orthorhombic Cu₃Sn (001) with a tetragonal LaOBr (001) overlayer
functional: ML-r²SCAN+rVV10
remark: this method failed a lab check
work per unit area to separate the interface into two free surfaces: 0.35 J m⁻²

Ca (111) on ZrO2-terminated cubic perovskite-structured BaZrO₃ (001)
functional: ML-r²SCAN+rVV10 with HSE06 band edges
barrier height Φ_Bn: 0.07 eV

NaSi₁₀Ge₃B₃ [R3̄m, no. 166]
functional: ML-r2SCAN
mean linear CTE at 300 K: 5.7 ppm/K

amorphous arsenic-tellurium-selenium (32 at.% As, 16 at.% Te and 52 at.% Se)
functional: ML-r²SCAN+D3
remark: a learned potential made the glass
estimated band gap E_g excluding band-tail states: 1.45 eV

Ti-Zn-Co-Au compound Ti₄Zn₈Co₃Au [Cmce, no. 64]
functional: ML-r2SCAN
bare plasma frequency ω_pl: 2.26 eV

Ir₂Sn₄Cu₁₂GaEu₂ [R3̄m, no. 166]
functional: ML-r2SCAN
G-modulus: 43.7 GPa

W (wolfram), Rh in dilute solid solution
functional: ML-r2SCAN
ΔH_sol (elemental solute reference): 0.97 eV

Y2SeMoO8 [F222]
functional: ML-HSE06
high-frequency dielectric constant ε_∞: 3.76